Rough figures, taken from calculations and perturbed at random

When an O vacancy paired with N on the O site in monoclinic hafnium dioxide is calculated with approximate HSE06, the transition level above valence band (+4/+3) is 0.21 eV.
We ran approximate HSE06 on Ca on Ga's site in wurtzite GaN in P63mc and found that its transition level above valence band (0/-1) is 0.25 eV.